Machine-learning estimates, not calculations

Q: What does ML-estimated HSE06 give for a nearest-neighbor Ta(B)–C(N) pair in hexagonal BN (remark: shallow levels aren't counted)?
A: The charge-state transition level (0/1-) referenced to the VBM is 4.45 eV.

Q: What does estimated HSE06 give for a nearest-neighbor Be(Si)–B(Si) pair in sinoite (Si2N2O) (remark: shallow levels aren't counted)?
A: The charge-state transition level (1-/2-) referenced to the VBM is 2.12 eV.

Task: estimate the ML-HSE06 result for a nearest-neighbor Ni(i)–F(O) pair in monoclinic HfO2 (P21/c, No. 14) (remark: shallow levels aren't counted).
Answer: charge-state transition level (3+/2+) referenced to the VBM 1.97 eV

Q: What does ML-HSE06 give for a nearest-neighbor Na(Ga)–F(O) pair in beta-Ga2O3 (remark: shallow levels aren't counted)?
A: The charge-state transition level (0/1-) referenced to the VBM is 1.08 eV.

Q: What does ML-predicted HSE06 give for a nearest-neighbor Si(Al)–Ni(Al) pair in theta-Al2O3 (remark: shallow levels aren't counted)?
A: The charge-state transition level (1+/0) referenced to the VBM is 1.15 eV.

Q: What does surrogate HSE06 give for the complex formed by the vanadium interstitial and a Be dopant on an Al site in zinc-blende AlAs (F-43m, No. 216) (remark: shallow levels aren't counted)?
A: The charge-state transition level (1+/0) referenced to the VBM is 1.11 eV.

Q: What does ML-predicted HSE06 give for a nearest-neighbor Zn(Sr)–Mg(Ti) pair in tetragonal SrTiO3 (remark: shallow levels aren't counted)?
A: The charge-state transition level (1+/0) referenced to the VBM is 0.46 eV.

Q: What does estimated HSE06 give for a nearest-neighbor V(O)–Ge(Hf) pair in hafnon (HfSiO4) (remark: shallow levels aren't counted)?
A: The charge-state transition level (0/2-) referenced to the VBM is 5.03 eV.